Estimates for ideal, clean interfaces

| formula | functional | work of separation [J m⁻²] |
|---|---|---|
| MgO(100) deposited on Te(10-10) | surrogate r²SCAN+rVV10 | 0.4 |